formula; symmetry; method; result
Sc3Ga6Ag7Au23; Immm; ML-r²SCAN; volume 18.0 Å³ per atom
orthorhombic Na4K4Ge3TeS9; Pmm2, No. 25; ML-r²SCAN+rVV10 shifted to the HSE06 gap; birefringence at 589 nm 0.084
orthorhombic TiCs2TeS2; Cmcm, No. 63; ML-r²SCAN+rVV10 shifted to the HSE06 gap; refractive index at 589 nm 2.80
orthorhombic Cd3V4CaO12F4; Pnma, No. 62; ML-r²SCAN; hole density of states mass 5.5 m_e
tetragonal In5NbTi6; I422, No. 97; ML-r²SCAN; longitudinal sound speed 4.95 km/s
Zn2VSe6; C2/m; ML-r²SCAN; density 5.36 g/cm³
tetragonal MnRu2Si; P4/mmm, No. 123; ML-r²SCAN; interband ε2 (1.5 eV) 23.2
tetragonal GaInAg2Se4; I-4, No. 82; ML-r²SCAN+rVV10; distance to the next conduction band 2.12 eV
monoclinic Sc3Zr5La2P8; C2/m, No. 12; ML-r²SCAN; permittivity at 633 nm (ε2) 12.2
orthorhombic Ag5Cu2GaZn; Cmm2, No. 35; ML-r²SCAN; cohesive energy 2.90 eV/atom
tetragonal Sc2O2Te; I4/mmm, No. 139; ML-r²SCAN shifted to the HSE06 gap; direct absorption at 589 nm 0.8 per μm
tetragonal Ga2RuPtBa; I-4m2, No. 119; ML-r²SCAN; resistivity times mean free path 43.5 ×10⁻¹⁶ Ω m²